Estimated by a model fitted to DFT

- silver subfluoride (10$\bar{1}$0)/ZrIr$_{3}$ (100): estimated r²SCAN+rVV10 work of separation 2.82 J m-2
- Fd-3m Ge(110) on Pnma LaGaO3(100): estimated r²SCAN+rVV10 work of separation 1.49 J m-2
- LiPd (10$\bar{1}$0)/diplatinum silicide (101): estimated r²SCAN+rVV10 work of separation 2.85 J m-2
- Pm-3n W(110) on P-6m2 MoP(10-11): estimated r²SCAN+rVV10 work of separation 4.41 J m-2
- copper (110)/barium hexafluorotitanate (11$\bar{2}$0): estimated r²SCAN+rVV10 (remark: this method failed a lab check: work of separation) work of separation 0.44 J m-2
- Fdd2 Y3Ge5(001) on Cmc21 BaZnF4(010): estimated r²SCAN+rVV10 (remark: this method failed a lab check: work of separation) work of separation 0.44 J m-2
- P63/mcm Zr5Si3(10-10) on P-4m2 AlGaAs2(112) [zincblende (110)]: estimated r²SCAN+rVV10 (remark: this method failed a lab check: work of separation) work of separation 2.52 J m-2
- magnesium (0001)/zinc oxide (0001)A: estimated r²SCAN+rVV10 (remark: this method failed a lab check: work of separation) work of separation 3.08 J m-2